Learned estimates of DFT results for possibly hypothetical materials

ML-r2SCAN run on orthorhombic La2PdOZn4 (Amm2, No. 38) finished: bulk modulus = 80 GPa
ML-r2SCAN run on LaSc2Rh3 (P-3m1) finished: bulk modulus = 113 GPa
ML-r2SCAN+rVV10 run on orthorhombic Ge(IO3)2 (P2_12_12_1, No. 19) finished: bulk modulus = 39 GPa
ML-r2SCAN run on monoclinic ordered K4.375Li0.625SnP3 (P2_1/c, No. 14) finished: bulk modulus = 23 GPa